Estimated by a model fitted to DFT

formula  theory  work of interfacial separation [J m⁻²]
P63/mmc Ti2GaN(10-11) on Cmcm TiSi2(021)  ML-estimated r2SCAN+rVV10  2.58
YGe3(001) [Cmcm]/CoAl(111) [Pm-3m]  ML-estimated r2SCAN+rVV10  3.95